Estimates from a network trained on simulations

We ran ML-r2SCAN+rVV10 and r2SCAN on tetragonal Rb$_{2}$InGaTe$_{4}$ (rubidium indium gallium telluride) (I-4, tetragonal) and found that its hole polaron binding is 22.5 meV.

We ran ML-r2SCAN+rVV10 and r2SCAN on monoclinic LiSbS$_{3}$ (C2/m, monoclinic) and found that its hole polaron binding is 57 meV.

When orthorhombic Lu$_{2}$GeO$_{5}$ (Cmcm, orthorhombic) is calculated with ML-r²SCAN, the hole polaron binding is 290 meV.

When tetragonal SrGa$_{2}$SnN$_{4}$ (strontium gallium tin nitride) (I-42m, tetragonal) is calculated with ML-r²SCAN, the hole polaron binding is 96 meV.